Q: What does ML-DFT (r2SCAN) give for the (210) surface of Ni7Cu [Fm-3m]?
A: The surface energy γ is 2.39 J/m^2.

Q: What does ML-DFT (r2SCAN) give for the (0 1 0) orthorhombic Nb2CrSeS2O12 surface [Cmmm]?
A: The surface energy γ is 0.27 J/m^2.

Task: estimate the ML-r2SCAN+rVV10 result for the (1 1 0) tetragonal CsKNaAlH2F4 surface [P42/mmc].
Answer: surface energy γ 0.52 J/m^2

Task: estimate the ML-DFT (r2SCAN) result for the (1 1 1) cubic Zr6Sc14V3Mo3 surface [F-43m].
Answer: surface energy γ 1.49 J/m^2